These calculated values have been blurred a little, so none is exact.

Going by approximate HSE06 hybrid DFT, the (+/0) level relative to the valence band maximum for a Li–Ga defect pair (Li_i–Ga_Si) in α-quartz silica (P3221) (remark: Ga_Si–Li_i can rearrange into a lower defect) should be 0.72 eV.
Question: For C on O's site next to N on O's site in HfZrO4 (Pc, an ordered alloy) (remark: a level of C_O–N_O may be missing), what is the (-/3-) level relative to the valence band maximum in approximate HSE06 hybrid DFT? Answer: about 3.6 eV.
The approximate HSE06 hybrid DFT data give the binding energy Eb (neutral pair from neutral constituents, positive means attraction) for La on Hf's site next to a vacancy of O in HfO2 (Pca21) as 3.9 eV.
The table lists the approximate r2SCAN+rVV10 with HSE06 band edges Schottky barrier to the valence band for the As (01-12)/ML ZrS3 contact (remark: this method failed a lab check: a barrier's change between two contacts, against spectra) as 1.67 eV.
Method: approximate r2SCAN meta-GGA; property: solute–vacancy pair binding energy (negative = repulsive); structure: the Ag–vacancy pair moving on the Ta sublattice in bcc tantalum; value: 0.19 eV.
The short answer is that the approximate HSE06 + SOC conduction band discontinuity ΔEc (positive if higher in GaN) for Al0.25Ga0.75N/GaN on Mg0.125Zn0.875O(0001) is about -0.3 eV.
For the Schottky barrier to the conduction band of the NiAs2/ZnO (0001) metal-semiconductor junction (remark: this method failed its lab check), approximate r2SCAN with HSE06 band edges yields -0.43 eV.
Checked the approximate HSE06 hybrid DFT binding energy Eb (EF at the VBM, positive means attraction) for a Zn–Be defect pair (Zn_Ga–Be_Ga) in wurtzite gallium nitride (remark: the host may rearrange around Be_Ga–Zn_Ga(+1)) and got 0.91 eV.
The approximate HSE06 hybrid DFT data give the E(interstitial at interface) − E(main interface site) for the hydrogen interstitial at the interface between InAs and the GaSb(001) substrate (areal density 1.33 × 10¹⁴ cm⁻²) as about 0.07 eV.
